Estimates, from a fitted model

For each compound: ML-estimated average atomic volume [Å³/atom]; ML-estimated bulk modulus [GPa]; ML-estimated CTE [10⁻⁶/K]; ML-estimated Debye characteristic temperature [kelvin]; ML-estimated modulus of elasticity [GPa]
monoclinic Ni2SnTm4Ge4 (C2/m, #12), 19.23, 100, 13, 299, 132
ScCs$_3$H$_6$, 22.5, 13, 23, 192, 24.1
ZnLi$_2$GeTe$_4$, 28.7, 29, 13, 188, 30.1
RuGdN$_2$, 12.52, 200, 7.3, 415, 231
Rb$_2$SeF$_6$, 17.67, 18, 40, 192, 23.3
NbLiO$_2$Cl, 14.38, 55, 17, 351, 84
VNi2HO5, 10.30, 110, 10, 499, 133
H$_8$AuC$_{11}$Cl$_2$O, 12.05, 11, 28, 207, 13.2